Estimates, from a fitted model

# ML-estimated thermal conductivity λ [W/mK]; ML-estimated volume per atom [Å³]
La3Ga5O12: 4.62, 13.28
KSSeO: 1.26, 24.0
Na10Y9Co2Cl3O20: 1.93, 15.16
CuCo1.79Sn0.21S4: 4.08, 15.77
YSbS2O: 2.10, 20.6
SbBr5: 0.79, 36.6
Mn3Si2Se6: 3.07, 22.9
Sr4GdB3O10: 1.53, 13.62
HoBaSn: 1.60, 34.6
SrFe(SiS3)2: 1.32, 21.2
NaY0.51Lu0.49F4: 3.43, 12.66
WSbRu: 8.5, 17.24
Ir0.99Bi0.01As2: 16.9, 17.33
Li0.4Cs0.55InTe1.88S0.12: 0.61, 37.1
Ca0.8Cu0.2F2: 3.15, 12.83
Y3Co5O12: 7.7, 10.78
PrZnSO: 2.24, 17.85
Cs3Bi2I6Br3: 0.201, 44.0
Mg2.2Se0.8As2: 1.78, 22.2
Bi0.91Sb1.09Se3: 0.61, 27.4
Hf2AlF3: 3.81, 14.22
MgSc1.84Lu0.16O4 [Fd-3m]: 9.0, 11.93
SnS1.8Se0.2: 2.77, 23.1
Sr5La2Bi6: 0.82, 36.0